Estimates for ideal, clean interfaces

We ran ML-predicted r2SCAN+rVV10 on Al (111) with a NiSi (001) overlayer and found that its work of separation is 2.3 J/m².
We ran ML-predicted r2SCAN+rVV10 on Sc$_2$C (0001) with a Bi$_4$Se$_3$ (0001) overlayer and found that its work of separation is 2.7 J/m².
We ran ML-predicted r2SCAN+rVV10 on Fm-3m ErSb(100) on I4/mmm TiGa3(001) and found that its work of separation is 1.7 J/m².
When MoO$_3$ (100) with a Rh$_2$P (110) overlayer is calculated with ML-predicted r2SCAN+rVV10 (remark: this method failed a lab check: work of separation), the work of separation is 1 J/m².
When CaSe (100) with a PbS (111) overlayer is calculated with ML-predicted r2SCAN+rVV10, the work of separation is 0.3 J/m².
When Pnnm OsSb2(101) on P63/mmc InGaO3(10-12) is calculated with ML-predicted r2SCAN+rVV10, the work of separation is 1.5 J/m².
When Pm-3m VTc(110) on P4/nmm LaOF(101) is calculated with ML-predicted r2SCAN+rVV10 (remark: this method failed a lab check: work of separation), the work of separation is 1.4 J/m².
When BaTiSi$_3$O$_9$ (0001) with a CeO$_2$ (111) overlayer is calculated with ML-predicted r2SCAN+rVV10, the work of separation is 1.6 J/m².
When Nb$_3$Te (110) with a TmAu (110) overlayer is calculated with ML-predicted r2SCAN+rVV10, the work of separation is 3 J/m².
We ran ML-predicted r2SCAN+rVV10 on B$_6$O (01$\bar{1}$2) with a HfS$_3$ (001) overlayer and found that its work of separation is 1.6 J/m².
We ran ML-predicted r2SCAN+rVV10 on LaRhO$_3$ (001) with a LaCuO$_3$ (10$\bar{1}$4) overlayer (remark: this method failed a lab check: work of separation) and found that its work of separation is 3.2 J/m².
We ran ML-predicted r2SCAN+rVV10 on CdTe (111)B with a Nb$_5$B$_6$ (010) overlayer (remark: this method failed a lab check: work of separation) and found that its work of separation is 2.4 J/m².
When BaS$_3$ (101) with an Ag$_2$BaSnS$_4$ (100) overlayer is calculated with ML-predicted r2SCAN+rVV10, the work of separation is 0.6 J/m².
We ran ML-predicted r2SCAN+rVV10 on P21/m NbSe3(001) on Fm-3m HgF2(110) (remark: this method failed a lab check: work of separation) and found that its work of separation is 1 J/m².
We ran ML-predicted r2SCAN+rVV10 on AlP (110) with a Ca (100) overlayer (remark: this method failed a lab check: work of separation) and found that its work of separation is 1.4 J/m².
We ran ML-predicted r2SCAN+rVV10 on LiZn (100) with a Ta$_4$N$_5$ (001) overlayer and found that its work of separation is 1.6 J/m².
We ran ML-predicted r2SCAN+rVV10 on P-3m1 PtSe2(0001) on Pnma Cd2GeAs4(100) (remark: this method failed a lab check: work of separation) and found that its work of separation is 0.5 J/m².
We ran ML-predicted r2SCAN+rVV10 on CrB (111) with a Pt$_2$Si (101) overlayer and found that its work of separation is 2.9 J/m².
We ran ML-predicted r2SCAN+rVV10 on Pt (100) with a LaMg (111) overlayer and found that its work of separation is 4.5 J/m².
When Mg (0001) on X1 oxyorthosilicate-type La$_2$SiO$_5$ (100) is calculated with ML-predicted r2SCAN+rVV10 (remark: this method failed a lab check: a work of adhesion's change between two substrates), the work of separation is 0.9 J/m².
We ran ML-predicted r2SCAN+rVV10 on P42/mnm CrO2(101) on P-1 HfZrO4(101) [baddeleyite (-101)] (remark: this method failed a lab check: work of separation) and found that its work of separation is 1.9 J/m².
We ran ML-predicted r2SCAN+rVV10 on Ga (010) on V-terminated aluminium diboride-type VB$_2$ (0001) (remark: this method has passed no lab check, and failed one on pairs that react) and found that its work of separation is 4 J/m².
We ran ML-predicted r2SCAN+rVV10 on YPd$_3$ (100) with a WC (11$\bar{2}$0) overlayer and found that its work of separation is 3.7 J/m².
When CsAu (110) with an Al (111) overlayer is calculated with ML-predicted r2SCAN+rVV10 (remark: this method failed a lab check: work of separation), the work of separation is 1 J/m².
When I4/mcm Ni2B(101) on I41/amd LuVO4(110) is calculated with ML-predicted r2SCAN+rVV10 (remark: this method failed a lab check: work of separation), the work of separation is 1.1 J/m².
We ran ML-predicted r2SCAN+rVV10 on trigonal La$_2$O$_3$ (01$\bar{1}$1) with a LaRh (001) overlayer (remark: this method failed a lab check: work of separation) and found that its work of separation is 1.1 J/m².
We ran ML-predicted r2SCAN+rVV10 on Nb (110) on O-terminated delafossite-type PtCoO$_2$ (01$\bar{1}$1) (remark: this method has passed no lab check, and failed one on pairs that react) and found that its work of separation is 4.3 J/m².
We ran ML-predicted r2SCAN+rVV10 on TaMoN (001) with a Ti$_8$C$_5$ (01$\bar{1}$2) overlayer and found that its work of separation is 4.3 J/m².
When AlInAs$_2$ (001) [zincblende (100)] with a ZnGa$_2$O$_4$ (100) overlayer is calculated with ML-predicted r2SCAN+rVV10, the work of separation is 1.5 J/m².
When P63/mmc Lu(10-11) on F-43m ScNiSb(110) is calculated with ML-predicted r2SCAN+rVV10 (remark: this method failed a lab check: work of separation), the work of separation is 2.5 J/m².
When ZrTe$_2$ (0001) with a Pm (0001) overlayer is calculated with ML-predicted r2SCAN+rVV10, the work of separation is 1.7 J/m².
When ScB$_2$ (10$\bar{1}$1) with a Ni$_3$Si (111) overlayer is calculated with ML-predicted r2SCAN+rVV10, the work of separation is 3.6 J/m².